Rough figures, taken from calculations and perturbed at random

Crystal; Space group; Case; Method; Remark; Result
germanium; -; O–N complex (Oᵢ–N_Ge); approximate DFT-HSE06; -; binding energy of the complex (energy cost of separating the pair) for N_Ge′ + Oᵢ× ⇌ (N_Ge-Oᵢ)′ 0.52 eV
wurtzite GaN; P63mc; Zn on Ga's site next to a vacancy of Ga; approximate DFT-HSE06; "Zn_Ga–v_Ga(-4) may not be converged; Zn_Ga–v_Ga can rearrange into a lower defect"; binding energy of the complex (energy cost of separating the pair) for Zn_Ga′ + v_Ga′′′ ⇌ (Zn_Ga-v_Ga)′′′′ -1.51 eV
beta-Si3N4; P63/m; O on N's site next to O on N's site; approximate DFT-HSE06; the host may rearrange around O_N(-1); binding energy of the complex (energy cost of separating the pair) for O_N′ + O_N• ⇌ (O_N-O_N)× 1.21 eV
cubic yttria; No. 206; vacancy–F complex (VO–FO); approximate DFT-HSE06; -; binding energy of the complex (energy cost of separating the pair) for F_O• + v_O•• ⇌ (F_O-v_O)••• -0.02 eV
monoclinic HfO2; P21/c; N on O's site next to S on O's site; approximate DFT-HSE06; a level of N_O–S_O may be missing; binding energy of the complex (energy cost of separating the pair) for neutral defects 1.3 eV
bixbyite indium(III) oxide; -; Zr–C complex (ZrIn–CO); approximate DFT-HSE06; -; binding energy of the complex (energy cost of separating the pair) for C_O•• + Zr_In• + 3 e⁻ ⇌ (C_O-Zr_In)× -0.43 eV
baddeleyite (zirconium dioxide); -; vacancy–Sr complex (VO–SrZr); approximate DFT-HSE06; "the host may rearrange around Sr_Zr–v_O(+2); the host may rearrange around Sr_Zr(0)"; binding energy of the complex (energy cost of separating the pair) for Sr_Zr× + v_O•• ⇌ (Sr_Zr-v_O)•• 0.81 eV
gallium phosphide; -; Si–O complex (SiGa–OP); approximate DFT-HSE06; -; binding energy of the complex (energy cost of separating the pair) for neutral defects 1.88 eV
α-quartz SiO2; P3221; Zr on Si's site next to interstitial K; approximate DFT-HSE06; -; binding energy of the complex (energy cost of separating the pair) for Zr_Si× + Kᵢ• ⇌ (Zr_Si-Kᵢ)• 0.23 eV
h-boron nitride; No. 194; Si–C complex (SiB–CB); approximate DFT-HSE06; -; binding energy of the complex (energy cost of separating the pair) for C_B• + Si_B× ⇌ (C_B-Si_B)• 0.08 eV
zinc-blende Si₀.₅Ge₀.₅; No. 216; P–Ga complex (PSi–GaSi), an ordered alloy; approximate DFT-HSE06; "Ga_Si–P_Si(0) can rearrange into a lower defect; P_Si(+1) can rearrange into a lower defect"; binding energy of the complex (energy cost of separating the pair) for Fermi energy at the conduction band edge 0.33 eV
diamond cubic Si; Fd-3m; interstitial C next to interstitial C; approximate DFT-HSE06; -; binding energy of the complex (energy cost of separating the pair) for Cᵢ′ + Cᵢ× ⇌ (Cᵢ-Cᵢ)′ 3.06 eV
alpha-aluminum oxide; No. 167; Zr–C complex (ZrAl–CO); approximate DFT-HSE06; -; binding energy of the complex (energy cost of separating the pair) for C_O× + Zr_Al• ⇌ (C_O-Zr_Al)• 0.17 eV
4H-silicon carbide; -; S–P complex (SC–PC); approximate DFT-HSE06; -; binding energy of the complex (energy cost of separating the pair) for Fermi energy at the conduction band edge -0.17 eV
monoclinic ordered Hf₀.₅Zr₀.₅O₂; No. 7; Y–Mg complex (YHf–MgHf), an ordered alloy; approximate DFT-HSE06; "the host may rearrange around Mg_Hf–Y_Hf(+1); Mg_Hf–Y_Hf can rearrange into a lower defect; the host may rearrange around Mg_Hf(+1); a lower state of Mg_Hf(+1) may be missing"; binding energy of the complex (energy cost of separating the pair) for Mg_Hf• + Y_Hf× ⇌ (Mg_Hf-Y_Hf)• 1.09 eV
alpha-quartz germania; -; Si–N complex (SiGe–NO); approximate DFT-HSE06; -; binding energy of the complex (energy cost of separating the pair) for N_O• + Si_Ge× ⇌ (N_O-Si_Ge)• -0.16 eV